Q: What does ML-r2SCAN give for glassy Fe$_{0.7}$Co$_{0.17}$Zr$_{0.1}$Si$_{0.03}$ (remark: a learned potential made the glass)?
A: The average CN is 12.6.

Task: estimate the ML-r2SCAN result for Fe-B-Nb amorphous alloy (35 at.% B and 14 at.% Nb, balance Fe) (remark: a learned potential made the glass).
Answer: average CN 11.6